Estimates from a network trained on simulations (not first-principles results):

## RuGa/Ge(100) contact
ML-DFT-r2SCAN results
interface energy: 0.7 J/m²